Surrogate-model predictions (not calculations)

[ML-r2SCAN+rVV10] AlBr4Cl2CsTl2 [No. 148]: me* = 0.81 mₑ
[ML-r2SCAN+rVV10] MgB2 (10−11) (aluminium diboride structure) with a Bi (0001) overlayer (remark: this method failed a lab check): work of separation W_sep = 0.90 J/m2
[ML-HSE06 + SOC] Ge/In0.3125Al0.6875As0.625P0.375, (001) orientation, at the in-plane lattice constant of InP (remark: this method failed a lab check): band offset VBM(Ge) − VBM(In0.3125Al0.6875As0.625P0.375) = 1.06 eV
[ML-r2SCAN, quasi-harmonic to first order] BiO3Rh [No. 167]: mean linear thermal expansion coefficient at 300 K from r2SCAN = 7.1 ×10⁻⁶ K⁻¹
[ML-r2SCAN+rVV10 with HSE06 band edges] I4/m Nb4N5(001) on I-42d SiO2(001) (remark: this method failed a lab check): n-type Schottky barrier height = 3.16 eV
[ML-DFT (r2SCAN)] Ga3LaPd2 [No. 221]: formation energy = -0.76 eV atom⁻¹
[ML-DFT (r2SCAN)] ZrO [P-62m], (11-21) surface: surface energy per unit area = 1.74 J/m2
[ML-hybrid DFT (HSE06)] pyrochlore-type lanthanum zirconium oxide, cerium replacing lanthanum (remark: further charges may be stable): (+/0) level relative to the valence band maximum = 2.49 eV
[ML-DFT (r2SCAN)] Al3F2O4Rb [No. 38]: me* = 0.49 mₑ
[ML-DFT (r2SCAN)] HoNbO4 [Pnna], Ho and Nb on each other's sites, charge: 0: ΔE for site exchange of a nearby atom pair = 2.17 eV
[ML-DFT (r2SCAN)] amorphous Sn42W33Zn25 oxide (remark: a learned potential made the glass): static dielectric constant = 13.4
[ML-r2SCAN+rVV10 with HSE06 band edges] PbWO4 (101) (scheelite structure) with a Ni (111) overlayer: n-type Schottky barrier height = 1.97 eV
[ML-r2SCAN+rVV10] Ba4OSe2Te [No. 74]: bulk elastic modulus = 40.0 GPa
[ML-DFT (r2SCAN)] Hg3BeSe4 [I-42m]: formation energy = -0.41 eV atom⁻¹
[an ML model of a dielectric-dependent hybrid + SOC] BaTiO3/Pb0.5Ca0.5ZrO3, (001) orientation, at the in-plane lattice constant of BaSnO3 (remark: this method failed a lab check): band offset CBM(Ca0.5Pb0.5ZrO3) − CBM(BaTiO3) = 2.00 eV
[ML-hybrid DFT (HSE06)] NbO14Pd4Ta3 [No. 15]: ε_inf = 6.22
[ML-DFT (r2SCAN)] melt-quenched amorphous Nb51Zr49 (remark: a learned potential made the glass): formation energy E_f = 0.18 eV atom⁻¹
[ML-r2SCAN with HSE06 band edges] NbAu2/CdS (10-10) interface (remark: this method failed a lab check): n-type Schottky barrier height = 0.25 eV
[ML-DFT (r2SCAN)] VB2/CdTe (001) interface: interfacial energy γ = 1.78 J/m2
[ML-hybrid DFT (HSE06)] AsCdO6V [No. 163]: ε_inf = 4.94
[ML-r2SCAN+rVV10] MgCl2·4H2O [No. 60] (remark: without LO-TO splitting): highest-frequency Γ mode without LO–TO splitting = 3775 1/cm
[ML-DFT (r2SCAN)] Al4Ni(210) surface [No. 87]: surface energy per unit area = 1.02 J/m2
[ML-DFT (r2SCAN)] BiCr2P2 [I4/mmm]: bare plasma frequency ωpl = 3.79 eV
[ML-DFT (r2SCAN)] AsMn5 [No. 65]: bare plasma frequency ωpl = 3.46 eV
[ML-r2SCAN with HSE06 band edges] Mg2SSe [No. 156], praseodymium replacing magnesium (remark: further charges may be stable; 4f levels left out): (+/0) level relative to the valence band maximum = 3.34 eV
[ML-PBE0] AgCl2Rb [No. 15]: predicted electronic band gap = 4.60 eV
[ML-r2SCAN+rVV10] Pt3Sn (111)/1L-PbI2 contact: work per unit area to rigidly separate the interface = 0.34 J/m2
[ML-r2SCAN+rVV10] UAsPo [P4/nmm]: modulus of rigidity (G) = 35.8 GPa
[ML-r2SCAN+rVV10] lead monoselenide [No. 225], Pb–Se antisite pair, charge: 0: ΔE for site exchange of a nearby atom pair = 4.10 eV
[ML-DD-r2SCANH with spin-orbit coupling] Ca2NbO15Sc3Ti3 [No. 158]: predicted electronic band gap = 5.15 eV
[ML-DFT (r2SCAN)] B22BeNi4Pa2V6 [No. 119]: modulus of rigidity (G) = 203 GPa
[ML-DFT (r2SCAN)] In3O4Ta [No. 215]: direction-averaged coefficient of linear thermal expansion (CLTE) at 300 K = 15.5 ×10⁻⁶ K⁻¹